Wherever a method is named below, the value is a machine-learned estimate of what it would give, not a calculation or measurement. Some random noise has been added.

The predicted work of separation (relaxed, with the impurity staying on whichever surface gives the lower energy) for the Sb(0001)/C-terminated W2C(110) (ζ-Fe2N structure) junction incorporating C at a coverage of 1.38 ML (remark: this method has passed no lab check, and failed one on pairs that react), using estimated r²SCAN+rVV10, is 0.4 J/m^2.
Estimated r2SCAN impurity-modified work of separation for Ru(0001) on NbC(001) (rock salt structure) with 2.9e14 S atoms per square centimetre trapped beneath the film (remark: not checked against measurements): about 1.07 J/m^2.
System: Ta(110) on HfO2(-111) (baddeleyite structure) with a sheet density of 1.4e15 Cl atoms per cm² between them (remark: this method failed a lab check: a work of adhesion's change between two substrates); functional: estimated r²SCAN+rVV10; relaxed work of separation (cost per unit area of detaching the film, with the impurity on the more favourable face): 0.87 J/m^2.
Estimated r²SCAN+rVV10 predicts the relaxed work of separation (cost per unit area of detaching the film, with the impurity on the more favourable face) for PtCoO2(01-12) (delafossite structure) covered first with 9.7 atoms/nm² of B and then with CuPd(110) (remark: this method has passed no lab check, and failed one on pairs that react) to be 3.2 J/m^2.
Estimated r2SCAN relaxed work of adhesion for the Bi(0001)-on-ZrO2(101) (tetragonal zirconia structure) interface carrying 9.5 atoms/nm² of Mg (remark: not checked against measurements): 0.5 J/m^2.
Estimated work of separation (relaxed, with the impurity staying on whichever surface gives the lower energy) for the Rh(111)-on-Sr2TiO4(001) (K2NiF4 structure) interface carrying an amount of H equivalent to 3/4 ML (remark: this method failed a lab check: a work of adhesion's change between two substrates) (estimated r²SCAN+rVV10): 1.3 J/m^2.
In this work, the relaxed work of adhesion for the TiN(001)/RuSi(110) (caesium chloride structure) boundary decorated with Cl at 1/4 monolayer coverage (remark: not checked against measurements) at the estimated r2SCAN level is 0.4 J/m^2.
Next is an overlayer of Ag(111) on Ca-terminated CaSnO3(010) (orthorhombic perovskite structure) with N at an areal density of 5.3 nm^-2 at the buried interface (remark: this method failed a lab check: a work of adhesion's change between two substrates), where estimated r²SCAN+rVV10 puts the relaxed interfacial work of separation at 0.7 J/m^2.
